Surrogate-model predictions for known or invented materials (not first-principles results)

When CuMnO3 (R-3) (at 300 K) is calculated with ML-r²SCAN+U, the phonon thermal diffusivity is 4.4 mm²/s.
When Na3Mg6AgCl16 (P212121) is calculated with ML-r2SCAN, the effective mass of holes in the c direction is 11.9 m₀.